Estimates, from a fitted model

# ML-estimated bulk modulus K [GPa]; ML-estimated atomic volume [Å³ per atom]; ML-estimated highest phonon frequency [meV]; ML-estimated hardness [HV]; ML-estimated thermal conductivity λ [W/(m K)]
Cd<sub>2</sub>SbPd<sub>10</sub>Se<sub>3</sub> 122 17.2 27.9 250 9
EuCoO<sub>3</sub> 177 10.8 78.1 1100 5.9
Ni<sub>2</sub>Nb 202 13.1 30.7 470 49
Y<sub>2</sub>Si<sub>4</sub>P<sub>6</sub>C 73 18.7 81.8 766 4.1
In<sub>0.89</sub>B<sub>1.9</sub>P<sub>0.1</sub> 131 11.6 128 1100 31
Te<sub>4</sub>V<sub>2</sub>O 36.3 24 68.3 240 1.3
Mg<sub>0.94</sub>Pt<sub>0.06</sub>H 52 11.9 122 280 43
Au<sub>0.49</sub>Pd<sub>0.51</sub>Si<sub>2</sub> 133 16.7 52.6 737 23